Machine-learning estimates (not simulated directly)

Calculations on RaGaAsO (P6_3mc) with ML-DFT-r2SCAN yield an in-plane (ab) electron effective mass of 0.073 m0.

Calculations on Mg2AlCr3Te8 (R-3m) with ML-DFT-r2SCAN yield an in-plane (ab) electron effective mass of 0.62 m0.

With ML-r2SCAN+rVV10, we obtain for Be3Tl2Cd4GeS10 (I-42m) an in-plane (ab) electron effective mass of 0.73 m0.

With ML-DFT-r2SCAN, we obtain for YBiH2S2 (P-6m2) an in-plane (ab) electron effective mass of 0.52 m0.